Machine-learning estimates for possibly hypothetical materials:

ML-r2SCAN + SOC run on K₂Sr₂TeO₆ (space group C2/m, no. 12) finished: valence spin splitting coefficient α = 0.000 eV Å
ML-r2SCAN + SOC run on LiLaTiCu₂O₅ (space group Pbam, no. 55) finished: valence spin splitting coefficient α = 0.000 eV Å